Estimates, from a fitted model

ML-estimated elastic constant C44 [GPa]:
CuIF: 11.3
AsPt: 23.3
Cs2Sn0.97Te0.03Cl6: 6.4
Bi2Ca3Ge3O12: 31.9
CuS0.03O0.97: 25.4
barium rubidium fluoride (BaRbF3): 14.0
Ho2Ti2S7 (Fd-3m): 42.6
iron titanium oxide (Fe2.61Ti0.39O4): 65
CdCsH3: 10.2
Yb2Au3I6Br9: 5.8
Ho0.05Er0.95: 28.0
intermetallic Ta0.9W0.1: 85
TbSb5Rh: 31.9
intermetallic Ti1.31Ni0.69: 47.9
silver cadmium fluoride (AgCdF3) (#221): 14.4
intermetallic SrBiMn: 27.9